Rough figures, taken from calculations and perturbed at random

## Si-I, Pt atom occupying a Si site paired with a Sb_Si substitution
approximate HSE06 results
binding energy (Fermi level at the conduction band's bottom): 0.57 eV

## zinc-blende GaAs in F-43m, Se on As's site next to Si on As's site
approximate HSE06 results
binding energy (positive if they attract) (Se_As(+1) + Si_As(-1) → Se_As–Si_As(0)): 0.39 eV

## bixbyite Sc2O3, N atom occupying an O site paired with Si in place of one Sc atom
approximate HSE06 results
pair binding energy at total charge +5: 0.2 eV

## α-quartz SiO2 in P3221, nearest-neighbor pair of Sn substituting for Si and Hf at a Si site
approximate HSE06 results
binding energy in the neutral charge state: -0.68 eV

## monoclinic HfO2, Lu_Hf-F_i complex
approximate HSE06 results
remark: Lu_Hf–F_i(+1) can rearrange into a lower defect; the host may rearrange around Lu_Hf–F_i(+1); a lower state of Lu_Hf–F_i(+1) may be missing; Lu_Hf–F_i can rearrange into a lower defect; F_i(+1) can rearrange into a lower defect; F_i can rearrange into a lower defect
binding energy of the complex formed via Lu_Hf(0) + F_i(+1) → Lu_Hf–F_i(+1): 1.04 eV

## α-Al2O3, C_O substitutional defect immediately neighbouring a single Ti atom replacing Al
approximate HSE06 results
remark: C_O–Ti_Al(-3) has rearranged away from the named sites
binding energy (positive if they attract) (C_O(-2) + Ti_Al(-1) → C_O–Ti_Al(-3)): -1.25 eV

## cubic Y2O3 in Ia-3, first-neighbour pair formed by interstitial H and substitutional Hf on the Y site
approximate HSE06 results
binding energy (positive if they attract) (Hf_Y(0) + H_i(-1) → Hf_Y–H_i(-1)): -0.09 eV

## zinc-blende InP in F-43m, Se on the P sublattice next to Sn at a site normally held by In
approximate HSE06 results
energy released by the reaction Se_P(+1) + Sn_In(+1) + e⁻ → Se_P–Sn_In(+1): -0.35 eV

## β-Ga2O3, Mg substituting for Ga paired with Mg at a site normally held by Ga at nearest-neighbour distance
approximate HSE06 results
binding energy with pair and constituents neutral: -0.25 eV

## Hf0.5Zr0.5O2 in hafnia's polar orthorhombic form, with Hf and Zr in alternate (001) planes, Sc at a Hf site paired with Sr in place of one Hf atom
approximate HSE06 results
binding energy, neutral complex from neutral partners: 0.83 eV

## wurtzite AlN in P63mc, Si occupying one Al site directly beside O on the N sublattice
approximate HSE06 results
neutral binding energy: 2.06 eV

## cubic AlAs, Te_As-Te_As pair
approximate HSE06 results
remark: the host may rearrange around Te_As–Te_As(0)
binding energy (attraction positive) for Te_As(+1) + Te_As(+1) + 2 e⁻ → Te_As–Te_As(0): 0.1 eV

## bixbyite In2O3 in Ia-3, Al_In-Al_In pair
approximate HSE06 results
equilibrium binding energy at the conduction band's bottom: -0.65 eV

## 3C-SiC, B_C-V_C complex
approximate HSE06 results
fixed-charge binding energy for B_C(-1) + v_C(0) → B_C–v_C(-1): 0.67 eV

## hexagonal La2O3, N on O's site next to a vacancy of La
approximate HSE06 results
remark: the host may rearrange around N_O–v_La(0); the host may rearrange around N_O(+3); N_O(+3) may not be converged
binding energy (positive if they attract) (N_O(+3) + v_La(-3) → N_O–v_La(0)): 2.78 eV

## monoclinic ZrO2 in P21/c, fluorine atom at an interstitial site beside substitutional carbon on the oxygen sublattice
approximate HSE06 results
remark: C_O–F_i(+2) can rearrange into a lower defect; C_O–F_i can rearrange into a lower defect; F_i can rearrange into a lower defect
energy released by the reaction C_O(+3) + F_i(-1) → C_O–F_i(+2): 2.3 eV